Estimated by a model fitted to DFT

formula	symmetry	system	functional	result
h-BN	P63/mmc	vacancy of N next to interstitial Ni	ML-predicted HSE06	binding energy (neutral pair from neutral constituents, > 0 is attractive) 2.89 eV
wurtzite GaN	-	Li_{Ga}-Cl_{i} pair	estimated HSE06	binding energy ((Li_{Ga}-Cl_{i})[−] from Li_{Ga}[2−] + Cl_{i}[+], > 0 is attractive) 2.43 eV
zinc-blende InP	F-43m, cubic	Na at an interstitial site complexed with vanadium at an interstitial site	ML-HSE06	binding energy (neutral pair from neutral constituents, > 0 is attractive) 0.27 eV
monoclinic HfO2	P21/c	Li on Hf's site next to S on O's site	ML-estimated HSE06	binding energy ((Li_{Hf}-S_{O})[3−] from Li_{Hf}[3−] + S_{O}[0], > 0 is attractive) 1.13 eV
monoclinic ordered Hf0.5Zr0.5O2	Pc, monoclinic	As_{O}-F_{O} pair, an ordered alloy	ML-HSE06	binding energy ((As_{O}-F_{O})[2−] from As_{O}[−] + F_{O}[−], > 0 is attractive) 0.56 eV
tetragonal GeO2	-	Cd_{Ge}-Mg_{Ge} pair	ML-estimated HSE06	binding energy (neutral pair from neutral constituents, > 0 is attractive) 1.27 eV
beta-Ga2O3	C2/m, monoclinic	Ge_{Ga}-F_{i} pair	estimated HSE06	binding energy (Fermi energy at mid-gap, > 0 is attractive) 0.49 eV
diamond-cubic Ge	Fd-3m	Ga on Ge's site next to Sb on Ge's site	ML-estimated HSE06	binding energy (neutral pair from neutral constituents, > 0 is attractive) 1.19 eV
4H-SiC	-	N_{i}-Na_{i} pair	surrogate HSE06	binding energy (Fermi energy at mid-gap, > 0 is attractive) 0.88 eV
alpha-Al2O3	-	Ni_{Al}-Si_{Al} pair	ML-HSE06	binding energy ((Ni_{Al}-Si_{Al})[−] from Ni_{Al}[2−] + Si_{Al}[+], > 0 is attractive) 1.19 eV
monoclinic ZrO2	P21/c	Ba on Zr's site next to N on O's site	ML-HSE06	binding energy ((Ba_{Zr}-N_{O})[5+] from Ba_{Zr}[0] + N_{O}[5+], > 0 is attractive) 1.69 eV
α-quartz SiO2	P3221, trigonal	Al_{Si}-Cr_{i} pair	ML-predicted HSE06	binding energy ((Al_{Si}-Cr_{i})[0] from Al_{Si}[−] + Cr_{i}[+], > 0 is attractive) 1.41 eV